# Surrogate-model predictions for possibly hypothetical materials

B2 Hf1 O6 Sr1 in P-31c by ML-r2SCAN+rVV10 → estimated min. direct gap 5.76 eV